Within ML-r2SCAN+rVV10 with HSE06 band edges, monolayer PtS2 on VTe2 (remark: this method failed a lab check) is found to have an n-type Schottky barrier of 0.74 eV.
the U₂O₅(102̄) surface (P2₁) was studied in ML-r2SCAN+rVV10, where its E_vac − E_VBM equals 4.98 eV.
Within ML-r2SCAN+rVV10, a Co(0001) contact to single-layer phosphorene is found to have an ideal work of separation (unrelaxed) of 3.27 J m-2.
Within ML-r2SCAN, Cs3Al4Ir2O4 (C2) is found to have a formation energy per atom of -1.82 eV atom⁻¹.
Within ML-r2SCAN+rVV10 with HSE06 band edges, a NbN(100) contact to single-layer antimonene (remark: this method failed a lab check) is found to have an n-type Schottky barrier of 0.53 eV.
Au(001) on rhombohedral perovskite-structured LaAlO₃(101̄0) was studied in ML-r2SCAN+rVV10 with HSE06 band edges, where its n-type Schottky barrier equals 2.44 eV.
N at the O position in BiTaO₄ (Pbcn) was studied in ML-r2SCAN with HSE06 band edges (remark: further charges may be stable), where its transition level ε(0/+) measured from the VBM equals 1.01 eV.
Rb2Sr(TeO3)2 (R-3m) was studied in ML-r2SCAN, where its electron effective mass m* equals 1.92 m0.
RbSm₂ZrAl₅S₁₃ (Cm) (300 K) was studied in ML-r2SCAN, where its monoisotopic lattice thermal conductivity equals 1.07 W/(m K).
amorphous Ge24Te72Se4 was studied in ML-r2SCAN (remark: a learned potential made the glass), where its low-frequency dielectric constant equals 26.6.
Within ML-r2SCAN, from the Fermi surface, HfB₂ (P6/mmm) is found to have a mean intraband plasma frequency of 4.81 eV.
Within ML-GW (G₀W₀@r2SCAN), CaCuScTe3 (Immm) is found to have a predicted energy gap of 0.86 eV.
Within ML-r2SCAN, Co₃Hf on an amorphous SiO₂ substrate (remark: a learned potential made the glass; this method failed a lab check) is found to have an effective workfunction Φ_eff of 3.99 eV.
the AlGaN₂(101̄0)–CaSi interface was studied in ML-r2SCAN, where its interfacial energy per unit area (γ_int) equals 0.88 J m-2.
Within ML-r2SCAN with HSE06's shift, non-crystalline P-Na-O-N (cation ratio P:Na = 89:11, N/(N+O) = 0.31) (remark: a learned potential made the glass; this method failed a lab check) is found to have a predicted Tauc bandgap E_g of 5.83 eV.
N at the O position in Y₆TeO₁₂ (R3̄) (growth conditions most conducive to defect formation) was studied in ML-r2SCAN with HSE06 band edges (remark: further charges may be stable), where its E_form (E_F at midgap) equals 3.56 eV.
Within ML-r2SCAN+rVV10, Li(110) on baryte-structured BaSO₄(001) (remark: this method failed a lab check) is found to have a W_sep of 0.51 J m-2.
Within ML-r2SCAN+rVV10 with HSE06 band edges, the CuAu₃(110) (Pm3̄m)/LaTaO₄(100) (P2₁/c) interface (remark: this method failed a lab check) is found to have an n-type Schottky barrier of 1.28 eV.
Sr2Sb4S5 (P3) was studied in ML-r2SCAN and r2SCAN+rVV10, where its high-frequency dielectric constant equals 8.2.
amorphous Si67N20K13 oxide was studied in ML-r2SCAN+rVV10 (remark: a learned potential made the glass), where its mass density equals 2.43 g/cm³.
Within ML-r2SCAN with HSE06's shift, amorphous Al₀.₇₁Ta₀.₂₁Ti₀.₀₈Ox (remark: a learned potential made the glass; this method failed a lab check) is found to have a predicted Tauc bandgap E_g of 4.51 eV.
Within ML-r2SCAN, Na₂Rb(NH₂)₃ (P4₂/m) (remark: without LO-TO splitting) is found to have a maximum zone-center phonon frequency (no LO-TO splitting) of 3545 cm^-1.
Fr2Rb2MgSnS4 (P213) was studied in ML-r2SCAN+rVV10, where its m_h* equals 5.6 m0.
Within ML-PBEsol + spin-orbit coupling, MnSb₃ (Im3̄) is found to have an intrinsic resistivity at 300 K of 69 uOhm cm.